Machine-learning estimates, not calculations

Within ML-estimated r²SCAN+rVV10, B20 PdGa (110) on top of sillenite Bi12GeO20 (110) (remark: this method failed a lab check: work of separation) is found to have a work of separation (WoS) of 1.1 J/m².

β-Mn-type Mo3Al2C (100) on top of tetragonal HfH2 (112) was studied in ML-estimated r²SCAN+rVV10, where its work of separation (WoS) equals 3.3 J/m².

cubic RhSi (110) on top of pyrite-type CuS2 (110) was studied in ML-estimated r²SCAN+rVV10, where its work of separation (WoS) equals 1.6 J/m².

Within ML-estimated r²SCAN+rVV10, C15 ScNi2 (110) on top of cubic GaAs (110) (remark: this method failed a lab check: work of separation) is found to have a work of separation (WoS) of 2.6 J/m².